Estimated by a model fitted to DFT

The interstitial C atom, q = +2 in Ge (space group Fd-3m) (diamond-cubic) was studied in ML-predicted HSE06, where its hopping barrier for long-range diffusion equals 0.74 eV.
Within surrogate HSE06, phosphorus in place of one silicon atom beside a Nb_Si substitution in ZrSiO4 (space group I41/amd) is found to have an association energy for Nb_Si(-1) + P_Si(-1) → Nb_Si–P_Si(-2) of 0.48 eV.
The W_Hf-Mn_i pair in monoclinic HfO2 was studied in ML-estimated HSE06 (remark: shallow levels aren't counted), where its transition level above valence band (+6/+5) equals 1.03 eV.
Li on Zr's site next to interstitial Zr in monoclinic ZrO2 (space group P21/c) was studied in ML-predicted HSE06, where its fixed-charge binding energy for Li_Zr(-3) + Zr_i(+2) → Li_Zr–Zr_i(-1) equals 2.6 eV.
Within estimated HSE06, nitrogen migration by the vacancy mechanism in GaP (space group F-43m) (zinc-blende, on P's site, paired with a vacancy of P, charge +3) is found to have a hopping barrier for long-range diffusion of 2.34 eV.
Within ML-r2SCAN, tungsten migration by the vacancy mechanism in Al2O3 (space group R-3c) (corundum, on Al's site, paired with a vacancy of Al, charge -2) is found to have a hopping barrier for long-range diffusion of 2.89 eV.
Within estimated HSE06, B on Ge's site next to Sn on Si's site in SiGe, ordered as zinc blende (the real alloy is random) is found to have an energy lowering upon pairing, B_Ge(-1) + Sn_Si(0) → B_Ge–Sn_Si(-1) of 0.2 eV.
Substitutional Zr on the La site adjacent to Ag on the La sublattice in hexagonal La2O3 (space group P-3m1) was studied in ML-HSE06, where its pair binding energy for a Fermi level at mid-gap equals 0.53 eV.